ML estimates (not first-principles results):

[ML-r2SCAN meta-GGA] Ir6Cu4CoV6Zr (Imm2, no. 44): −ε1/ε2 at 633 nm = 0.00
[ML-r2SCAN meta-GGA] Rh2Pd2AgZnHf4 (P-3m1, no. 164): −ε1/ε2 at 633 nm = 0.16
[ML-r2SCAN meta-GGA] Zn3Pt2Ba3 (Cmcm, no. 63): −ε1/ε2 at 633 nm = 0.30
[ML-r2SCAN meta-GGA] AsW4V5 (P4/mmm, no. 123): −ε1/ε2 at 633 nm = 0.04
[ML-r2SCAN meta-GGA] AlCu2Fe3 (Cmmm, no. 65): −ε1/ε2 at 633 nm = 0.43
[ML-r2SCAN meta-GGA] Ga3Al8Ag2 (Cmmm, no. 65): −ε1/ε2 at 633 nm = 0.46
[ML-r2SCAN meta-GGA] Al13Rh2 (P-1, no. 2): −ε1/ε2 at 633 nm = 0.45
[ML-r2SCAN meta-GGA] Cu4AuSc (P6/mmm, no. 191): −ε1/ε2 at 633 nm = 0.44
[ML-r2SCAN meta-GGA] PSe2 (R-3m, no. 166): −ε1/ε2 at 633 nm = 0.04
[ML-r2SCAN meta-GGA] Al2Ta4NbSc (P3m1, no. 156): −ε1/ε2 at 633 nm = 0.06
[ML-r2SCAN meta-GGA] UZr (P4/mmm): −ε1/ε2 at 633 nm = 0.24
[ML-r2SCAN meta-GGA] Pt2PdCu (P4/mmm, no. 123): −ε1/ε2 at 633 nm = 0.90
[ML-r2SCAN meta-GGA] Al2Lu (Fd-3m, no. 227): −ε1/ε2 at 633 nm = 0.03
[ML-r2SCAN meta-GGA] Cu6Ag2Ge (Cmmm, no. 65): −ε1/ε2 at 633 nm = 1.29
[ML-r2SCAN meta-GGA] YPd5Sn2 (Immm): −ε1/ε2 at 633 nm = 0.25
[ML-r2SCAN meta-GGA] In2Pd2Mg7 (Immm, no. 71): −ε1/ε2 at 633 nm = 0.51
[ML-r2SCAN meta-GGA] Al4Ni3AuY2 (P-4m2, no. 115): −ε1/ε2 at 633 nm = 0.47
[ML-r2SCAN meta-GGA] GaRh4PtSc2 (R-3m, no. 166): −ε1/ε2 at 633 nm = 0.09
[ML-r2SCAN meta-GGA] Ni4Fe25 (I-43m, no. 217): −ε1/ε2 at 633 nm = 0.17
[ML-r2SCAN meta-GGA] Al3PtNa2O6 (R3m, no. 160): −ε1/ε2 at 633 nm = 0.00
[ML-r2SCAN meta-GGA] Al2ZnRh (Fm-3m, no. 225): −ε1/ε2 at 633 nm = 0.07
[ML-r2SCAN meta-GGA] Zr6Hf2Mg (P-6m2, no. 187): −ε1/ε2 at 633 nm = 0.17
[ML-r2SCAN meta-GGA] Zr5In2C3H2 (P3m1, no. 156): −ε1/ε2 at 633 nm = 0.00
[ML-r2SCAN meta-GGA] BiIn5Mg2 (Pbam, no. 55): −ε1/ε2 at 633 nm = 1.60
[ML-r2SCAN meta-GGA] Sn2ZrPd2 (P21/m, no. 11): −ε1/ε2 at 633 nm = 0.04
[ML-r2SCAN meta-GGA] Ga4PtHf5 (P4/mmm, no. 123): −ε1/ε2 at 633 nm = 0.10
[ML-r2SCAN meta-GGA] Sn2Ga3PdCa3 (P-62m, no. 189): −ε1/ε2 at 633 nm = 0.19
[ML-r2SCAN meta-GGA] BaNi2Si2 (Cmcm): −ε1/ε2 at 633 nm = 0.10
[ML-r2SCAN meta-GGA] GaV5Ge2 (I4/mcm, no. 140): −ε1/ε2 at 633 nm = 0.00
[ML-r2SCAN meta-GGA] WSn2Pt2Rh4 (Fmm2, no. 42): −ε1/ε2 at 633 nm = 0.01
[ML-r2SCAN meta-GGA] BiSnAu2 (Pmmn, no. 59): −ε1/ε2 at 633 nm = 0.97
[ML-r2SCAN meta-GGA] Ca7Zn3 (Immm): −ε1/ε2 at 633 nm = 1.49